Learned estimates of DFT results for materials that may not exist.

When CaScCdSb3Te5 (space group No. 160) is calculated with ML-r2SCAN+rVV10 and r2SCAN, the hole polaron mass is 0.45 m_e.
When LiMn2InTe4 (space group I-42m) is calculated with ML-r2SCAN+rVV10 and r2SCAN, the hole polaron mass is 0.99 m_e.
When Sr5OTe4 (space group I4) is calculated with ML-r2SCAN+rVV10 and r2SCAN, the hole polaron mass is 1.04 m_e.
We ran ML-r2SCAN+rVV10 and r2SCAN on BaCaMgSbP (space group No. 36) and found that its hole polaron mass is 0.56 m_e.
When Sm2(CN2)3 (space group No. 12) is calculated with ML-r²SCAN, the hole polaron mass is 3.60 m_e.
We ran ML-r2SCAN+rVV10 and r2SCAN on ordered Sr2Sn0.6Ge0.4Te3 (space group No. 71) and found that its hole polaron mass is 0.89 m_e.
When tellurium trioxide (TeO3) (space group No. 7) is calculated with ML-r²SCAN, the hole polaron mass is 12.9 m_e.
When Na2HfBiTeS4 (space group No. 12) is calculated with ML-r2SCAN+rVV10 and r2SCAN, the hole polaron mass is 1.52 m_e.
When C4H12O10Sr (space group No. 2) is calculated with ML-r2SCAN+rVV10 and r2SCAN, the hole polaron mass is 17.2 m_e.
We ran ML-r2SCAN+rVV10 and r2SCAN on Ga7As3S6 (space group Pmm2) and found that its hole polaron mass is 1.33 m_e.
When W2MoS4Se2 (space group No. 156) is calculated with ML-r2SCAN+rVV10 and r2SCAN, the hole polaron mass is 0.83 m_e.
We ran ML-r²SCAN on BeZnGe2S4 (space group No. 82) and found that its hole polaron mass is 0.69 m_e.
We ran ML-r²SCAN on Ca2BeS3 (space group No. 164) and found that its hole polaron mass is 0.98 m_e.
We ran ML-r²SCAN on Cd2NiSbO6 (space group No. 148) and found that its hole polaron mass is 2.12 m_e.
We ran ML-r²SCAN on PbBiVO5 (space group No. 2) and found that its hole polaron mass is 4.9 m_e.
We ran ML-r²SCAN on BeSnAs2 (space group No. 122) and found that its hole polaron mass is 0.291 m_e.
When As(HCO2)3 (space group No. 167) is calculated with ML-r2SCAN+rVV10 and r2SCAN, the hole polaron mass is 7.8 m_e.
When CaAs2N4 (space group Cc) is calculated with ML-r²SCAN, the hole polaron mass is 3.37 m_e.
When KZr2SbSe6 (space group No. 162) is calculated with ML-r²SCAN, the hole polaron mass is 1.90 m_e.
When KCd2InSe4 (space group I-42m) is calculated with ML-r2SCAN+rVV10 and r2SCAN, the hole polaron mass is 0.85 m_e.
We ran ML-r2SCAN+rVV10 and r2SCAN on Ca4SnTe5 (space group I4/m) and found that its hole polaron mass is 0.77 m_e.
When AgMg2InSe4 (space group No. 121) is calculated with ML-r2SCAN+rVV10 and r2SCAN, the hole polaron mass is 1.27 m_e.
When AgZn2GaSe4 (space group No. 121) is calculated with ML-r2SCAN+rVV10 and r2SCAN, the hole polaron mass is 0.51 m_e.
We ran ML-r²SCAN on Pb2ZrSiO6 (space group No. 4) and found that its hole polaron mass is 3.54 m_e.
We ran ML-r²SCAN on Mg2B24C3 (space group Pm) and found that its hole polaron mass is 1.14 m_e.
We ran ML-r²SCAN on Zr2Ru3SbAs (space group No. 160) and found that its hole polaron mass is 0.364 m_e.
When Tm2Be2GaAgTe7 (space group No. 2) is calculated with ML-r2SCAN+rVV10 and r2SCAN, the hole polaron mass is 0.44 m_e.
We ran ML-r²SCAN on NaGaAl4S8 (space group No. 111) and found that its hole polaron mass is 4.7 m_e.
When Ag3Bi2Mo4As3O23 (space group No. 8) is calculated with ML-r²SCAN, the hole polaron mass is 14.1 m_e.
We ran ML-r2SCAN+rVV10 and r2SCAN on AlSiSbS (space group P3m1) and found that its hole polaron mass is 0.46 m_e.
We ran ML-r2SCAN+rVV10 and r2SCAN on BaAg2SiSe3O (space group P31c) and found that its hole polaron mass is 0.77 m_e.
When barium aluminum niobate (Ba2AlNbO6) (space group No. 225) is calculated with ML-r²SCAN, the hole polaron mass is 3.68 m_e.